These calculated values have been blurred a little, so none is exact.

When the complex formed by a calcium-for-hafnium substitution and a carbon-for-oxygen substitution in monoclinic HfO2 (No. 14) is treated with approximate HSE, the pairing energy for n-type limit, EF = Ec (energy released on pairing) is -1.90 eV.
The pairing energy for EF = Ev + Eg/2 (energy released on pairing) for Na on Cu's site next to a vacancy of Cu in Cu2O (Pn-3m), according to approximate HSE, is 0.89 eV.
For the pairing energy for P_C^1+ + C_i^0 → (P_C–C_i)^1+ (energy released on pairing) of P on C's site next to interstitial C in C (Fd-3m) (remark: P_C–C_i(+1) is lower with its parts further apart), approximate r²SCAN yields 1.0 eV.
Based on approximate r²SCAN, the pairing energy for La_Hf^1- + Ta_Hf^0 → (La_Hf–Ta_Hf)^1- (energy released on pairing) for the complex formed by a tantalum-for-hafnium substitution and a lanthanum-for-hafnium substitution in ferroelectric orthorhombic HfO2 is estimated at 0.8 eV.
Modelling C on S's site next to N on S's site in 2H-WS2 (P63/mmc) with approximate r²SCAN, one finds that the pairing energy for C_S^0 + N_S^1- → (C_S–N_S)^1- (energy released on pairing) is about 0.27 eV.
